Estimated by a model fitted to DFT

ML-r²SCAN+rVV10 run on Hf(0001) on BaO-ended BaSnO3(001) (cubic perovskite structure) (remark: this method failed a lab check: a work of adhesion's change between two substrates) finished: interfacial cleavage energy = 1.38 J/m2
ML-r²SCAN+rVV10 run on Sc(0001) on CaMoO4(112) (scheelite structure) (remark: this method failed a lab check: a work of adhesion's change between two substrates) finished: interfacial cleavage energy = 2.9 J/m2